These calculated values have been blurred a little, so none is exact

crystal & symmetry & case & functional & remark & result \\
\hline
HfO2 & Pca21 & Mg on Hf's site next to Sc on Hf's site & approximate HSE06 & - & transition level ε(1-/3-) measured from the VBM 1.76 eV \\
zinc blende SiC & - & H–vacancy defect pair (Hᵢ–v_Si) & approximate HSE06 & v_Si–H_i can rearrange into a lower defect; v_Si can rearrange into a lower defect & E_b (v_Si (q = 0) + Hᵢ (q = -1) → (v_Si–Hᵢ) (q = -1), positive = bound) 4.98 eV \\
monoclinic ZrO₂ & - & Ta–Ca defect pair (Ta_Zr–Ca_Zr) & approximate HSE06 & the host may rearrange around Ca_Zr–Ta_Zr(+1) & transition level ε(1+/1-) measured from the VBM 1.21 eV \\
alpha-Al₂O₃ & #167 & vacancy–C defect pair (v_O–C_O) & approximate HSE06 & the host may rearrange around C_O–v_O(-2) & transition level ε(1-/2-) measured from the VBM 4.98 eV \\
InGaZnO4 & P2/m & Mg on Zn's site next to N on O's site, an ordered alloy & approximate HSE06 & Mg_Zn–N_O(+4) has rearranged away from the named sites; Mg_Zn–N_O(+4) may not be converged; N_O(+4) may not be converged & E_b (Mg_Zn (q = 0) + N_O (q = +4) → (Mg_Zn–N_O) (q = +4), positive = bound) -0.56 eV \\
Ga2O3 & C2/m & F migration by the interstitial mechanism, β-phase, charge +1 & approximate HSE06 & The lowest form's or the saddle's largest moves, in the smaller cell and then in HSE06, add up to over 0.8 Å, so HSE06's value is less sure; At the highest saddle the closed shell isn't the lowest electronic state & migration barrier E_m in the [0 1 0] direction 1.69 eV \\